Machine-learning estimates, not calculations

W$_{i}$ migration in SiC [P6$_3$mc] (4H, q = +2) was studied in ML-r2SCAN meta-GGA, where its migration barrier equals 2.8 eV.

Sn$_{i}$ migration in WSe$_2$ [P6$_3$/mmc] (bulk 2H, q = +2) was studied in ML-r2SCAN meta-GGA, where its migration barrier equals 1.59 eV.

I$_{i}$ migration in HfO$_2$ [P2$_1$/c] (monoclinic, q = -1) was studied in ML-r2SCAN meta-GGA, where its migration barrier equals 1.74 eV.

Within surrogate r2SCAN meta-GGA, Ti$_{i}$ migration in ZnSe [F$\bar{4}$3m] (zinc-blende, q = +3) is found to have a migration barrier of 1.44 eV.

Within ML-r2SCAN meta-GGA, I$_{i}$ migration in ZnS [F$\bar{4}$3m] (zinc-blende, q = +1) is found to have a migration barrier of 0.64 eV.

Within ML-predicted HSE06 hybrid DFT, W migration by the interstitial mechanism in Al2O3 [R-3c] (corundum, charge +3) is found to have a migration barrier of 3.58 eV.

Within surrogate r2SCAN meta-GGA, Fe migration by the vacancy mechanism in TiO2 [I41/amd] (anatase, on Ti's site, paired with a vacancy of Ti, charge -5) is found to have a migration barrier of 2 eV.

Diffusion of gallium-site copper via gallium vacancies in GaSb [F$\bar{4}$3m] (zinc-blende, q = -1) was studied in estimated r2SCAN meta-GGA, where its migration barrier equals 1.55 eV.

Within estimated r2SCAN meta-GGA, Ar$_{i}$ migration in AlAs [F$\bar{4}$3m] (zinc-blende, q = 0) is found to have a migration barrier of 1.18 eV.

Diffusion of arsenic-site selenium via arsenic vacancies in ordered In$_{0.5}$Ga$_{0.5}$As [P$\bar{4}$m2] (ordered zinc-blende, q = -2) was studied in ML-estimated HSE06 hybrid DFT, where its migration barrier equals 2.74 eV.

Diffusion of nickel-site hafnium via nickel vacancies in Ni [Fm$\bar{3}$m] (fcc) was studied in surrogate r2SCAN meta-GGA, where its migration barrier equals 1.36 eV.

Within ML-HSE06 hybrid DFT, Br$_{i}$ migration in YOF [R$\bar{3}$m] (rhombohedral, q = -1) is found to have a migration barrier of 1.23 eV.

Within ML-predicted r2SCAN meta-GGA, Re$_{i}$ migration in AlLaO$_3$ [R$\bar{3}$c] (rhombohedral, q = +1) is found to have a migration barrier of 1.87 eV.

Co migration by the interstitial mechanism in ZrO2 [P21/c] (monoclinic, charge +2) was studied in ML-estimated r2SCAN meta-GGA, where its migration barrier equals 3.16 eV.

Ti$_{i}$ migration in BeO [P6$_3$mc] (wurtzite, q = +4) was studied in estimated r2SCAN meta-GGA, where its migration barrier equals 2.48 eV.

Zr$_{i}$ migration in TaLiO$_3$ [R3c] (rhombohedral, q = +4) was studied in surrogate r2SCAN meta-GGA, where its migration barrier equals 3.5 eV.

Within ML-r2SCAN meta-GGA, diffusion of tellurium-site silicon via tellurium vacancies in CdTe [F$\bar{4}$3m] (zinc-blende, q = 0) is found to have a migration barrier of 1.31 eV.

O migration by the vacancy mechanism in TaC [Fm-3m] (rock-salt, on Ta's site, paired with a vacancy of Ta) was studied in ML-predicted r2SCAN meta-GGA, where its migration barrier equals 5.09 eV.

Diffusion of zinc-site tantalum via zinc vacancies in ZnTe [F$\bar{4}$3m] (zinc-blende, q = +1) was studied in ML-estimated r2SCAN meta-GGA, where its migration barrier equals 1.56 eV.

Bi migration by the vacancy mechanism in C [Fd-3m] (diamond-cubic, on C's site, paired with a vacancy of C, charge -2) was studied in ML-estimated r2SCAN meta-GGA, where its migration barrier equals 9.5 eV.

I migration by the vacancy mechanism in La2O3 [P-3m1] (hexagonal, on O's site, paired with a vacancy of O, charge +1) was studied in ML-predicted r2SCAN meta-GGA, where its migration barrier equals 2.86 eV.

Diffusion of germanium-site calcium via germanium vacancies in GeO$_2$ [P4$_2$/mnm] (rutile, q = -6) was studied in ML-estimated HSE06 hybrid DFT, where its migration barrier equals 2.51 eV.

Cr migration by the interstitial mechanism in Y3Al5O12 [Ia-3d] (garnet, charge 0) was studied in ML-r2SCAN meta-GGA, where its migration barrier equals 0.76 eV.

W migration by the vacancy mechanism in InP [F-43m] (zinc-blende, on In's site, paired with a vacancy of In, charge 0) was studied in surrogate r2SCAN meta-GGA, where its migration barrier equals 2.26 eV.